Learned estimates of DFT results for real and hypothetical materials

sodium nitrate (10-11) grown on germanium (110) by ML-r2SCAN+rVV10 (remark: this method failed a lab check) => W_sep 0.36 J/m2
P42/mnm V8N(110) on I41/amd ZrSiO4(110) by ML-r2SCAN+rVV10 (remark: this method failed a lab check) => W_sep 2.14 J/m2
tetragonal lead titanate (100) grown on Ba2ZnN2 (001) by ML-r2SCAN+rVV10 (remark: this method failed a lab check) => W_sep 2.64 J/m2
boron subphosphide (01-12) grown on zinc oxide (10-10) by ML-r2SCAN+rVV10 (remark: this method failed a lab check) => W_sep 3.00 J/m2
tin(IV) fluoride (001) grown on KDyS2 (0001) by ML-r2SCAN+rVV10 (remark: this method failed a lab check) => W_sep 0.59 J/m2
aluminum niobate (001) grown on lead sesquioxide (10-2) by ML-r2SCAN+rVV10 (remark: this method failed a lab check) => W_sep 0.86 J/m2
P4/mbm V3B2(201) on Fd-3m Si(100) by ML-r2SCAN+rVV10 (remark: this method failed a lab check) => W_sep 3.37 J/m2
RbTbSe2 (11-20) grown on holmium oxide (110) by ML-r2SCAN+rVV10 (remark: this method failed a lab check) => W_sep 0.94 J/m2